{"compound": "Na2AuCrS4", "space_group": "Pbam, No. 55", "method": "ML-r²SCAN", "elastic shear modulus [GPa]": 18.9}